# Values estimated by a neural network for known or invented materials (not simulated directly)

compound	space group	case	theory	remark	result
Zr5Te3H10S2	P-1	-	ML-r²SCAN+rVV10	-	shear modulus 37.5 GPa
HfZrS4	C2/m	(112)-oriented surface	ML-r²SCAN+rVV10	-	ionization energy 6.43 eV
HfSc2Al3Zn10Pd8	P1	-	ML-r²SCAN	-	shear modulus 45.2 GPa
NaSrHgBi	F-43m	evaluated at temperature T = 300 K	ML-r²SCAN+rVV10	-	isotopically pure lattice thermal conductivity 0.68 W/(m K)
MgOs2ZnIr	P4/mmm	-	ML-r²SCAN	-	formation energy 0.08 eV per atom
Pt	Fm-3m	dilute Ta solute	ML-r²SCAN	-	heat of solution from its element -3.84 eV
glassy Co0.67Si0.23P0.1	-	-	ML-r²SCAN	a learned potential made the glass	formation energy -0.19 eV/atom
interface of Zn0.9375Cd0.0625S0.6875Te0.3125 with MgS0.25Se0.75 (substrate: InAs(001))	-	-	ML-HSE06+SOC	this method failed a lab check	electron barrier from the first layer into the second 0.65 eV